Estimated by a model fitted to DFT

Within estimated HSE06, C_i-Li_i in Ge (germanium) (remark: shallow levels aren't counted) is found to have a transition level above valence band (+1/0) of 0.37 eV.
Within estimated HSE06, S on O's site next to interstitial Na in monoclinic ZrO2 [P21/c] (remark: shallow levels aren't counted) is found to have a transition level above valence band (+1/0) of 4.97 eV.